# Neural-network predictions for possibly hypothetical materials (not simulated directly)

crystal & space group & method & ħω_p (intraband, unscreened) [eV] \\
\hline
tetragonal Sc$_{3}$RhS & I4/mcm & ML-DFT (r2SCAN) & 2.56 \\
orthorhombic Ta$_{2}$NiSi$_{2}$ & Aem2 & ML-DFT (r2SCAN) & 2.02 \\
cubic Pt$_{3}$Sn$_{7}$ & Im-3m & ML-DFT (r2SCAN) & 3.37 \\
trigonal Mn$_{3}$Co$_{8}$Ni$_{4}$W$_{3}$ & P3 & ML-DFT (r2SCAN) & 2.36 \\